Properties predicted by machine learning (not simulated directly)

We ran an ML model of the study of a defect (r²SCAN, against HSE06's band edges) on the phosphorus interstitial in monoclinic Ag₂ZnIn₂S₅ [Cm, monoclinic] (remark: further charges may be stable) and found that its ΔHf of the defect at EF = E_VBM + Eg/2 in its most favorable growth limit is 2.09 eV.

We ran ML-r²SCAN+rVV10 with HSE06 band edges on ML MoSi₂N₄ contacted by Ti₂CCl₂ (remark: this method failed a lab check) and found that its n-type SBH is 1.36 eV.

We ran ML-DFT (r2SCAN) on Ba2NPtIn4 [Amm2] and found that its modulus of rigidity (G) is 24.8 GPa.

When ML BiOCl contacted by Nb(110) is calculated with ML-r²SCAN+rVV10, the work per unit area to rigidly separate the interface is 1.04 J/m².